Values estimated by a neural network

Within ML-r2SCAN with hybrid band edges, the Ge–a-Ge0.7Sr0.3O1.7 interface (remark: a learned potential made the glass; this method failed a lab check) is found to have a conduction band offset (CBO, Ge0.7Sr0.3O1.7 relative to Ge) of 1.52 eV.
Ca3CeSe4 [R3m] was studied in ML-r2SCAN+rVV10, where its formation energy from the elements equals -2.23 eV/atom.
Within ML-HSE06, MgV6Ag7 [C2/m] is found to have a predicted band gap Eg of 0.00 eV.
the Ta(Zr) alloy at 650 K was studied in ML-r²SCAN, where its intergranular segregation free energy equals -0.53 eV.
Within ML-RPBE, the (100) K2Sr4Cu2Pd surface [P4mm] is found to have a work function φ of 2.43 eV.
Within ML-r²SCAN, MoRh4Pt2 [P1] is found to have a modulus of rigidity of 130 GPa.
Within ML-r2SCAN+rVV10 with HSE06 band edges, a cubic ZnS(110)/SnSe(100) [Pnma] junction is found to have a valence band offset Ev(ZnS) − Ev(SnSe) of -1.50 eV.
the (102) Ba8Bi5Se surface [I-4] was studied in ML-r2SCAN+rVV10, where its E_surf equals 0.55 J/m2.
amorphous Al48Co47Ba5 oxide was studied in ML-r²SCAN (remark: a learned potential made the glass), where its static k value equals 10.9.
In0.5Ga0.5As0.9375P0.0625/Al0.125Ga0.875As0.1875Sb0.8125 on InP(001) was studied in ML-HSE06 with spin–orbit coupling (remark: this method failed a lab check), where its conduction band offset Ec(Al0.125Ga0.875As0.1875Sb0.8125) − Ec(In0.5Ga0.5As0.9375P0.0625) equals 0.75 eV.
the (010) K4Fe2O5 surface [Pnc2] (from the bulk band edges) was studied in ML-HSE06, where its E_vac − E_VBM equals 3.94 eV.
the crystalline Ti3NbC4–a-HfSiO4 interface was studied in ML-r²SCAN (remark: a learned potential made the glass), where its ideal work of separation with unrelaxed surfaces equals 0.93 J/m2.
Within ML-r2SCAN with HSE06 band edges, C on N's site in GaAl2N3 [Cm] (in the growth that favours it most) (remark: further charges may be stable) is found to have a defect formation energy at mid-gap of 2.15 eV.
Al9FeBi6Os2 [R3m] was studied in ML-r²SCAN, where its formation energy from the elements equals -0.03 eV/atom.
Within ML-HSE06 on a learned potential's paths, La vacancy diffusion in lanthanum sesquiselenide [Fddd] (ion charge: 3, path: the easiest) is found to have a migration energy of 1.20 eV.
the (001) Sr2ZrO4 surface [P42/ncm] was studied in ML-r²SCAN, where its E_surf equals 0.83 J/m2.